Machine-learning estimates, not calculations

crystal  symmetry  system  method  remark  result
α-Al2O3  -  Be_Al-Te_O pair  surrogate HSE06  -  fixed-charge binding energy (q = +3) 3.67 eV
4H-SiC  -  nearest-neighbor pair of interstitial potassium and a titanium atom occupying a silicon site  estimated HSE06  shallow levels aren't counted  energy of the +1/0 transition above the valence band top 2.45 eV
HfZrO4  Pc  Sr on Hf's site next to interstitial F, an ordered alloy  ML-HSE06  -  binding energy (positive if they attract) (Sr_Hf(0) + F_i(0) → Sr_Hf–F_i(0)) 1.48 eV
zinc-blende GaAs  -  In_Ga-Nb_Ga pair  ML-HSE06  -  binding energy of the 0 complex 0.06 eV